Estimated by a model fitted to DFT

Y₂SiO₅ (001)/CuZn (110) interface by ML-r2SCAN+rVV10 (remark: this method failed a lab check: a work of adhesion's change between two substrates) -> work of separation 0.87 J/m²
cubic AcH₂ (111) on hexagonal Y₅Ge₃ (0001) by ML-r2SCAN+rVV10 -> work of separation 1.45 J/m²
hexagonal VP (101̄0) on cubic LaMg (110) by ML-r2SCAN+rVV10 -> work of separation 2.45 J/m²
cubic V₃Ge (100) on monoclinic ZnSiO₃ (110) by ML-r2SCAN+rVV10 (remark: this method failed a lab check: work of separation) -> work of separation 2.14 J/m²
cubic Ag (111) on cubic K₂PdCl₆ (111) by ML-r2SCAN+rVV10 (remark: this method failed a lab check: work of separation) -> work of separation 0.99 J/m²
cubic Fe₃Si (111) on orthorhombic Cs₂Se₃ (110) by ML-r2SCAN+rVV10 (remark: this method failed a lab check: work of separation) -> work of separation 0.95 J/m²
Im-3m Ir3Ge7(110) on Pm-3m Sr3SnO(100) by ML-r2SCAN+rVV10 -> work of separation 1.68 J/m²
cubic InTe (100) on cubic LaPb₃ (100) by ML-r2SCAN+rVV10 -> work of separation 1.17 J/m²
hexagonal La₁₀Si₈O₃ (101̄0) on tetragonal Pa (110) by ML-r2SCAN+rVV10 -> work of separation 2.48 J/m²
P63/mmc V2GaC(0001) on Ibam SiSe2(010) by ML-r2SCAN+rVV10 (remark: this method failed a lab check: work of separation) -> work of separation 2.68 J/m²
N-terminated Ti₃AlN (111)/RuAl (110) interface by ML-r2SCAN+rVV10 (remark: this method has passed no lab check, and failed one on pairs that react) -> work of separation 3.77 J/m²
cubic V₃Si (110) on cubic Al (100) by ML-r2SCAN+rVV10 -> work of separation 4.1 J/m²